Estimates, from a fitted model

Columns: ML-estimated thermal conductivity λ [W/(cm K)]; ML-estimated atomic volume [Å³]; ML-estimated formation enthalpy [eV/atom]
europium strontium selenide Eu<sub>0.75</sub>Sr<sub>0.25</sub>Se (No. 225): 0.0232 29.9 -2.3
TaO<sub>0.204</sub>N<sub>0.816</sub>: 0.237 11.30 -1.3
lithium rubidium telluride Li<sub>5</sub>RbTe<sub>3</sub> (No. 136): 0.0191 26.6 -1.2
BAs<sub>0.94</sub>P<sub>0.06</sub> (No. 216): 3.95 13.61 -0.20
YTiO3F: 0.0268 12.26 -3.7
Ba1 Ca1 F1 S3 Sb1: 0.0086 24.5 -2.0
K2Hg4OF8: 0.0070 16.47 -1.8
potassium zinc iodide KZnI<sub>3</sub> (No. 221): 0.00455 39.2 -1.1
Cl6 Se1: 0.0125 27.6 -0.31
bismuth niobium gold bromide Bi<sub>8</sub>NbAuBr<sub>9</sub>: 0.00361 32.1 -0.57
cobalt palladium antimonide CoPd<sub>0.6</sub>Sb<sub>2.4</sub>: 0.136 20.0 -0.26
Ag1 In2 La1 Na2 Se6: 0.00489 25.9 -1.1
barium mercury cadmium telluride Ba<sub>2</sub>HgCdTe<sub>4</sub>: 0.00409 35.0 -1.2
calcium silver mercury oxide CaAg<sub>2</sub>Hg<sub>2</sub>O<sub>4</sub>: 0.0171 16.44 -1.0
Bi1 Ce1 S1 Se2 (No. 129): 0.0069 26.9 -1.3
Rb2V2CoPbO8: 0.0122 16.16 -2.1